cubic BaF2(110)/rhombohedral RbErS2(10-11) was studied in ML-r²SCAN+rVV10 (remark: this method failed a lab check), where its ideal work of separation equals 0.5 J/m^2.
Within ML-r²SCAN+rVV10, cubic CrN(100)/cubic LaRh2(111) (remark: this method failed a lab check) is found to have an ideal work of separation of 2.2 J/m^2.
Within ML-r²SCAN+rVV10, W(110) [Im-3m]/cubic Sc2O3(110) (remark: this method failed a lab check) is found to have an ideal work of separation of 1.7 J/m^2.
Within ML-r²SCAN+rVV10, cubic CdS(110)/tetragonal ZnSnP2(110) (remark: this method failed a lab check) is found to have an ideal work of separation of 1.4 J/m^2.
tetragonal Ba2ZrS4(001)/tetragonal BaTiO3(100) was studied in ML-r²SCAN+rVV10 (remark: this method failed a lab check), where its ideal work of separation equals 1.2 J/m^2.
Within ML-r²SCAN+rVV10, orthorhombic LaBO3(101)/hexagonal CdS(10-10) (remark: this method failed a lab check) is found to have an ideal work of separation of 0.7 J/m^2.
Within ML-r²SCAN+rVV10, cubic Ba3SnO(110)/rhombohedral CsICl2(01-12) (remark: this method failed a lab check) is found to have an ideal work of separation of 1.4 J/m^2.
cubic Ag(111)/orthorhombic Sb2S3(100) was studied in ML-r²SCAN+rVV10 (remark: this method failed a lab check), where its ideal work of separation equals 0.6 J/m^2.
Within ML-r²SCAN+rVV10, trigonal PbSb2O6(10-11)/TiO2(100) [P4_2/mnm] (remark: this method failed a lab check) is found to have an ideal work of separation of 0.9 J/m^2.
Within ML-r²SCAN+rVV10, tetragonal BaO2(001)/cubic ZnAl2O4(100), lattice match 2 (remark: this method failed a lab check) is found to have an ideal work of separation of 1.3 J/m^2.
Within ML-r²SCAN+rVV10, cubic Na(100)/hexagonal TaSi2(10-10) (remark: this method failed a lab check) is found to have an ideal work of separation of 1.4 J/m^2.
cubic Ni(111)/tetragonal LaSF(001) was studied in ML-r²SCAN+rVV10 (remark: this method failed a lab check), where its ideal work of separation equals 1.7 J/m^2.